# Approximate values from a learned model

ML-r²SCAN+rVV10 predicts that Gd6 Sn23 (Fm3̄m) has an estimated energy band gap of 0.0 eV.
ML-DFT (r2SCAN) predicts that F32 Li3 Na21 Sr4 (P222) has a valence-band hole effective mass of 13 m0.